All values below are estimates from a machine-learned model of what the named method would give, not calculations or measurements. Some random noise has been added.

In this work, the relaxed separation energy per unit area for the indium (101)/baddeleyite-structured hafnium oxide (-111) stack with Zr at an areal density of 10.7 nm^-2 between the layers (remark: this method failed a lab check: a work of adhesion's change between two substrates) at the ML-predicted r2SCAN+rVV10 level is about 2.2 J m-2.
For the segregation energy (best interface site versus semiconductor bulk, negative values favour pile-up) for one Li atom in an interstitial position at the LaZn4 (relaxed from COD 2018489)/silicon (001) interface (remark: an idealized interface), the ML-predicted DFT-r2SCAN value is about -0.19 eV.
System: the interface between silver (001) and PdCoO2 (01-12) containing C at a dose of 1.3e15 cm^-2 (remark: not checked against measurements); functional: ML-predicted DFT-r2SCAN; work of separation: 0.5 J m-2.
This section concerns one B atom in place of a host Si atom at the interface of SiGe (110) with an overlayer of hafnium monosilicide (FeB type) (remark: an idealized interface), whose energy of segregation (dopant at the optimal interface site minus dopant in the semiconductor) in ML-predicted DFT-r2SCAN is -0.9 eV.
We consider the Cl interstitial bound to the dopant-decorated vacancy Zn3V in diamond-cubic germanium (Fd3̄m), for which the ML-predicted DFT-HSE06 capture energy (drop in energy on adding one neutral interstitial to the neutral cluster) is 4.66 eV.
ML-predicted DFT-r2SCAN predicts the segregation energy (best interface site versus semiconductor bulk, negative values favour pile-up) for an extra Pd atom between lattice sites at the interface between lead and SiGe (001) (remark: an idealized interface) to be about -1.1 eV.
Turning to the B3V complex in silicon (Si) with Zn at an interstitial site attached, the ML-predicted DFT-HSE06 interstitial trapping energy (energy before capture minus energy after, neutral charge states throughout) amounts to about 4.38 eV.
Our ML-predicted DFT-HSE06 estimate of the binding energy (positive if they attract) (between neutral defects) for C$_\text{O}$–Ni$_\text{i}$ in rutile germania (#136) is about 3.71 eV.
Within ML-predicted r2SCAN+rVV10, the relaxed separation energy per unit area for the rhodium (001)/scandium oxide (110) stack with B at a dose of 8.8e14 cm^-2 between the layers (remark: this method failed a lab check: a work of adhesion's change between two substrates) comes to about 2.0 J m-2.
Checked the ML-predicted DFT-HSE06 binding energy of the complex (neutral pair from neutral constituents, > 0 is attractive) for the (As$_\text{Ga}$–P$_\text{O}$) defect complex in beta-gallium sesquioxide (No. 12) and got 1.74 eV.
With exchange and correlation described by ML-predicted DFT-HSE06, the binding energy of the complex (> 0 is attractive) for neutral pair from neutral constituents for F on N's site next to Pt on B's site in BN (F-43m) is 2.1 eV.
